# Values estimated by a neural network (not simulated directly)

* amorphous Al50Cr50 oxide: ML-r²SCAN with HSE06's shift (remark: a learned potential made the glass; this method failed a lab check) refractive index at 633 nm 1.87
* amorphous Zr68Ga32 oxynitride with 19% N: ML-r²SCAN with HSE06's shift (remark: a learned potential made the glass; this method failed a lab check) refractive index at 633 nm 2.25
* amorphous Zr52Mg32Ti12Si4 oxide: ML-r²SCAN with HSE06's shift (remark: a learned potential made the glass; this method failed a lab check) refractive index at 633 nm 2.06
* Zn₀.₇₆Zr₀.₂Ti₀.₀₄O₁.₂₄ glass: ML-r²SCAN with HSE06's shift (remark: a learned potential made the glass; this method failed a lab check) refractive index at 633 nm 2.07
* Co₀.₅₇N₀.₀₇H₀.₃₆ glass (density 1.806 g/cm³): ML-r²SCAN with HSE06's shift (remark: a learned potential made the glass; this method failed a lab check) refractive index at 633 nm 2.25
* Zr₀.₅₉P₀.₄₁O₂.₂₁ glass: ML-r²SCAN with HSE06's shift (remark: a learned potential made the glass; this method failed a lab check) refractive index at 633 nm 1.88
* Hf₀.₈₂Si₀.₀₇Te₀.₀₆Ta₀.₀₅O₂.₀₃ glass: ML-r²SCAN with HSE06's shift (remark: a learned potential made the glass; this method failed a lab check) refractive index at 633 nm 2.06
* amorphous Zr66Y34 oxide: ML-r²SCAN with HSE06's shift (remark: a learned potential made the glass; this method failed a lab check) refractive index at 633 nm 2.12
* Zn₀.₇₄Sn₀.₁₇Al₀.₀₉O₁.₂₂ glass: ML-r²SCAN with HSE06's shift (remark: a learned potential made the glass; this method failed a lab check) refractive index at 633 nm 2.02
* Mo₀.₄₂Si₀.₃N₀.₁₄H₀.₁₄ glass (density 2.899 g/cm³): ML-r²SCAN with HSE06's shift (remark: a learned potential made the glass; this method failed a lab check) refractive index at 633 nm 2.9
* Ge₀.₃₃Zn₀.₂₈In₀.₂₃Sn₀.₁₆O₁.₆ glass: ML-r²SCAN with HSE06's shift (remark: a learned potential made the glass; this method failed a lab check) refractive index at 633 nm 1.96
* amorphous Mo78Rb22 oxide: ML-r²SCAN with HSE06's shift (remark: a learned potential made the glass; this method failed a lab check) refractive index at 633 nm 1.88
* amorphous H18Co58Ge24 at 1.929 g/cm³: ML-r²SCAN with HSE06's shift (remark: a learned potential made the glass; this method failed a lab check) refractive index at 633 nm 2.33
* Ge₀.₇₄Nb₀.₂₁Ti₀.₀₅O₂.₁ glass: ML-r²SCAN with HSE06's shift (remark: a learned potential made the glass; this method failed a lab check) refractive index at 633 nm 1.76
* amorphous Hf72Pb21Zr7 oxide: ML-r²SCAN with HSE06's shift (remark: a learned potential made the glass; this method failed a lab check) refractive index at 633 nm 2.16
* amorphous Si80B20 oxynitride with 39% N: ML-r²SCAN with HSE06's shift (remark: a learned potential made the glass; this method failed a lab check) refractive index at 633 nm 1.67
* Ge₀.₅₃Ta₀.₄₇O₂.₂₃ glass: ML-r²SCAN with HSE06's shift (remark: a learned potential made the glass; this method failed a lab check) refractive index at 633 nm 1.87
* Sn₀.₄₆Ti₀.₄₆In₀.₀₈O₁.₉₆ glass: ML-r²SCAN with HSE06's shift (remark: a learned potential made the glass; this method failed a lab check) refractive index at 633 nm 2.18
* Ti₀.₇₆Si₀.₂₄O₂ glass: ML-r²SCAN with HSE06's shift (remark: a learned potential made the glass; this method failed a lab check) refractive index at 633 nm 2.14
* Si₀.₆₄Zn₀.₃₆O₁.₆₄ glass: ML-r²SCAN with HSE06's shift (remark: a learned potential made the glass; this method failed a lab check) refractive index at 633 nm 1.59
* calcium silicon oxynitride glass (Si/(Ca+Si) = 0.35, N/(N+O) = 0.39): ML-r²SCAN with HSE06's shift (remark: a learned potential made the glass; this method failed a lab check) refractive index at 633 nm 1.91
* silicon boron lanthanum oxynitride glass (B/(Si+B+La) = 0.16, La/(Si+B+La) = 0.07, N/(N+O) = 0.9): ML-r²SCAN with HSE06's shift (remark: a learned potential made the glass; this method failed a lab check) refractive index at 633 nm 2.02
* amorphous La70Al30 oxide: ML-r²SCAN with HSE06's shift (remark: a learned potential made the glass; this method failed a lab check) refractive index at 633 nm 1.98
* Ta₀.₄₃Mg₀.₂₆Hf₀.₂₄Zr₀.₀₇O₁.₉₆ glass: ML-r²SCAN with HSE06's shift (remark: a learned potential made the glass; this method failed a lab check) refractive index at 633 nm 2.04
* silicon aluminum lanthanum oxynitride glass (Al/(Si+Al+La) = 0.23, La/(Si+Al+La) = 0.23, N/(N+O) = 0.59): ML-r²SCAN with HSE06's shift (remark: a learned potential made the glass; this method failed a lab check) refractive index at 633 nm 2.00
* hafnium aluminum oxynitride glass (Al/(Hf+Al) = 0.2, N/(N+O) = 0.41): ML-r²SCAN with HSE06's shift (remark: a learned potential made the glass; this method failed a lab check) refractive index at 633 nm 2.33
* tin boron barium aluminum oxynitride glass (B/(Sn+B+Ba+Al) = 0.13, Ba/(Sn+B+Ba+Al) = 0.09, Al/(Sn+B+Ba+Al) = 0.07, N/(N+O) = 0.21): ML-r²SCAN with HSE06's shift (remark: a learned potential made the glass; this method failed a lab check) refractive index at 633 nm 2.15
* Hf₀.₆₂La₀.₁₇Ta₀.₁₃Si₀.₀₈O₁.₉₈ glass: ML-r²SCAN with HSE06's shift (remark: a learned potential made the glass; this method failed a lab check) refractive index at 633 nm 2.04
* silicon zirconium oxynitride glass (Zr/(Si+Zr) = 0.1, N/(N+O) = 0.17): ML-r²SCAN with HSE06's shift (remark: a learned potential made the glass; this method failed a lab check) refractive index at 633 nm 1.63
* amorphous Nb36In28Hf21Ge15 oxide: ML-r²SCAN with HSE06's shift (remark: a learned potential made the glass; this method failed a lab check) refractive index at 633 nm 2.06
* amorphous Ge71Hf19Si10 oxide: ML-r²SCAN with HSE06's shift (remark: a learned potential made the glass; this method failed a lab check) refractive index at 633 nm 1.71
* Zn₀.₇₅W₀.₂₅O₁.₅ glass: ML-r²SCAN with HSE06's shift (remark: a learned potential made the glass; this method failed a lab check) refractive index at 633 nm 1.99